| Compound | Theory | Interface energy [J/m^2] |
|---|---|---|
| Ta2AlC on 4H-SiC(000-1) | ML-DFT-r2SCAN | 0.55 |